Approximate values: calculated results with some random noise added.

Approximate HSE | a molybdenum-on-indium substitution next to a nitrogen-on-oxygen substitution in bixbyite diindium trioxide (No. 206) (remark: the host may rearrange around Mo_In–N_O(+4)) | metastable E$_{CBM}$ - E(4+/5+) | 2.27 eV
According to approximate HSE, the metastable E$_{CBM}$ - E(+/2+) for an oxygen-on-arsenic substitution next to a hydrogen interstitial in aluminium arsenide equals 1.2 eV.
The short answer is that the approximate HSE metastable E$_{CBM}$ - E(2-/-) for a fluorine-on-oxygen substitution next to an yttrium-on-hafnium substitution in hafnon (hafnium(IV) silicate) (remark: the host may rearrange around F_O–Y_Hf(-2)) is 2.01 eV.
Note on a lithium-on-gallium substitution next to a phosphorus-on-nitrogen substitution in gallium mononitride (remark: Li_Ga–P_N can rearrange into a lower defect): metastable E$_{CBM}$ - E(-/0) with approximate HSE is about 2.1 eV.
Entry for a hydrogen interstitial next to an oxygen interstitial in hafnium(IV) oxide (No. 29): approximate HSE metastable E$_{CBM}$ - E(-/0) = about 5.00 eV.
[approximate HSE] The metastable E$_{CBM}$ - E(0/+) for a silicon antisite on the nitrogen site next to a hydrogen interstitial in beta-trisilicon tetranitride is 4.08 eV.
Q: What is the approximate HSE metastable E$_{CBM}$ - E(3-/2-) for C on O's site next to Mg on Hf's site in HfZrO4 (Pc, an ordered alloy)? A: about 1.5 eV.
Based on approximate HSE, the metastable E$_{CBM}$ - E(+/2+) for a sulfur-on-arsenic substitution next to a hydrogen interstitial in gallium monoarsenide is estimated at about 0.46 eV.
For a calcium-on-hafnium substitution next to a strontium-on-hafnium substitution in monoclinic hafnium(IV) oxide (remark: the host may rearrange around Ca_Hf–Sr_Hf(-2)), the approximate HSE metastable E$_{CBM}$ - E(3-/2-) is 3.3 eV.
For a fluorine-on-oxygen substitution next to a hydrogen interstitial in baddeleyite-type hafnium(IV) oxide, we find the approximate HSE metastable E$_{CBM}$ - E(0/+) to be about 3.38 eV.
